Neural-network predictions for real and hypothetical materials (not calculations)

Calculations on CaGeSe in Imm2 with ML-HSE06 yield an estimated band gap of 0.00 eV.